1. olivine-type Ca₂SiS₄, substitutional arsenic on the silicon site, at the defect's most favorable μ limit: ML-r2SCAN with HSE06 band edges (remark: further charges may be stable) formation energy with Fermi level in mid gap 1.13 eV
2. Ta2Pd3Se8 (Pbam), interstitial H, in the growth that favours it most: ML-r2SCAN with HSE06 band edges (remark: further charges may be stable) formation energy with Fermi level in mid gap 1.12 eV
3. RaAs2O6 (C2/c), F on O's site, in the growth that favours it most: ML-r2SCAN with HSE06 band edges (remark: further charges may be stable) formation energy with Fermi level in mid gap 0.58 eV
4. In₂CuAgS₄ (I-42m, No. 121), silver antisite on the copper site, at the defect's most favorable μ limit: ML-r2SCAN+rVV10 with HSE06 band edges (remark: further charges may be stable) formation energy with Fermi level in mid gap 0.04 eV
5. CuNdLi₂OSeS (Pmmn, No. 59), substitutional nitrogen on the oxygen site: an ML model of the study of a defect (r2SCAN+rVV10, against HSE06's band edges) (remark: further charges may be stable) defect's formation energy in mid-gap, under the growth that favours it 2.20 eV
6. LiGe₂N₃ (Cmc2₁, No. 36), substitutional selenium on the nitrogen site: an ML model of the study of a defect (r2SCAN, against HSE06's band edges) (remark: further charges may be stable) defect's formation energy in mid-gap, under the growth that favours it 2.74 eV
7. C₇H₁₂O₄ (P-1, No. 2), copper interstitial, at the defect's most favorable μ limit: ML-r2SCAN+rVV10 with HSE06 band edges (remark: further charges may be stable) formation energy with Fermi level in mid gap 2.45 eV
8. In₂NaKS₄ (P1, No. 1), indium vacancy, at the defect's most favorable μ limit: ML-r2SCAN with HSE06 band edges (remark: further charges may be stable) formation energy with Fermi level in mid gap 2.14 eV
9. CaGaF5 (P212121), interstitial F, in the growth that favours it most: ML-r2SCAN with HSE06 band edges (remark: further charges may be stable) formation energy with Fermi level in mid gap 0.68 eV
10. CaAs₂ (I4₁22, No. 98), arsenic self-interstitial, at the defect's most favorable μ limit: ML-r2SCAN with HSE06 band edges (remark: further charges may be stable) formation energy with Fermi level in mid gap 1.35 eV
11. αII-VO₅P, hydrogen interstitial, at the defect's most favorable μ limit: ML-r2SCAN+rVV10 with HSE06 band edges (remark: further charges may be stable) formation energy with Fermi level in mid gap -0.24 eV
12. Cd₂MgS₃ (P2/m, No. 10), cadmium vacancy, at the defect's most favorable μ limit: ML-r2SCAN+rVV10 with HSE06 band edges (remark: further charges may be stable) formation energy with Fermi level in mid gap 1.75 eV
13. SnAl₂O₄F₂ (Pnma, No. 62), aluminum antisite on the tin site, at the defect's most favorable μ limit: ML-r2SCAN with HSE06 band edges (remark: further charges may be stable) formation energy with Fermi level in mid gap 0.64 eV
14. SnTeS (R-3m, No. 166), tellurium vacancy, at the defect's most favorable μ limit: ML-r2SCAN+rVV10 with HSE06 band edges (remark: further charges may be stable) formation energy with Fermi level in mid gap 0.81 eV
15. RhSb2 (P21/c), interstitial H, in the growth that favours it most: ML-r2SCAN with HSE06 band edges (remark: further charges may be stable) formation energy with Fermi level in mid gap 1.39 eV
16. Ga₂InTe₃ (C2/m, No. 12), substitutional cadmium on the indium site: an ML model of the study of a defect (r2SCAN+rVV10, against HSE06's band edges) (remark: further charges may be stable) defect's formation energy in mid-gap, under the growth that favours it 0.24 eV
17. Cu₃NaS₂ (I-42d, No. 122), sulfur antisite on the copper site, at the defect's most favorable μ limit: ML-r2SCAN with HSE06 band edges (remark: further charges may be stable) formation energy with Fermi level in mid gap 1.61 eV
18. MgSe (Fm-3m, No. 225), magnesium vacancy, at the defect's most favorable μ limit: ML-r2SCAN+rVV10 with HSE06 band edges (remark: further charges may be stable) formation energy with Fermi level in mid gap 0.53 eV
19. SnCu₂GeS₄ (I-4, No. 82), strontium interstitial, at the defect's most favorable μ limit: ML-r2SCAN with HSE06 band edges (remark: further charges may be stable) formation energy with Fermi level in mid gap 3.42 eV
20. Ti2ON2 (P1), Al on Ti's site: an ML model of the study of a defect (r2SCAN, against HSE06's band edges) (remark: further charges may be stable) defect's formation energy in mid-gap, under the growth that favours it 1.54 eV
21. Zn₃TeO₂ (Cc, No. 9), tellurium antisite on the zinc site, at the defect's most favorable μ limit: ML-r2SCAN+rVV10 with HSE06 band edges (remark: further charges may be stable) formation energy with Fermi level in mid gap 2.94 eV
22. Ir₆GaSc₁₇O₃₆ (P1, No. 1), oxygen vacancy, at the defect's most favorable μ limit: ML-r2SCAN with HSE06 band edges (remark: further charges may be stable) formation energy with Fermi level in mid gap 3.02 eV
23. Y₂SiO₅ (C2/c, No. 15), substitutional indium on the silicon site: an ML model of the study of a defect (r2SCAN, against HSE06's band edges) (remark: further charges may be stable) defect's formation energy in mid-gap, under the growth that favours it 1.56 eV
24. ZnAs₂ (P4₃2₁2, No. 96), substitutional selenium on the arsenic site, at the defect's most favorable μ limit: ML-r2SCAN with HSE06 band edges (remark: further charges may be stable) formation energy with Fermi level in mid gap 1.32 eV